crystal & method & remark & valence band offset (In0.4375Ga0.5625Sb relative to In0.25Al0.75As0.4375Sb0.5625) [eV] \\
\hline
interface of In0.4375Ga0.5625Sb with In0.25Al0.75As0.4375Sb0.5625 on In0.125Al0.875Sb(001) & ML-HSE06 + spin-orbit coupling & this method failed a lab check & 0.49 \\